# Neural-network predictions for known or invented materials

At the ML-r²SCAN level, Ag$_3$MgLi in P2$_1$/m, #11 (remark: probably metallic, and in good metals electrons carry most of the heat) shows a lower limit of lattice thermal conductivity of 0.609 W m-1 K-1.